Output of a DFT surrogate (not calculations).

According to ML-r2SCAN+rVV10 with HSE06 band edges, the ML BiOBr/Pt (110) interface (remark: this method failed a lab check) has an electron barrier of -0.24 eV.
At the ML-r2SCAN+rVV10 with HSE06 band edges level, monolayer α-In2Se3 (octahedral In down) on IrO2(110) (remark: this method failed a lab check) shows an electron barrier of 0.13 eV.
According to ML-r2SCAN+rVV10 with HSE06 band edges, the ML h-BN/Bi (01-12) interface (remark: this method failed a lab check) has an electron barrier of 2.90 eV.
According to ML-r2SCAN+rVV10 with HSE06 band edges, the ML BiOI/In (101) interface (remark: this method failed a lab check) has an electron barrier of -0.44 eV.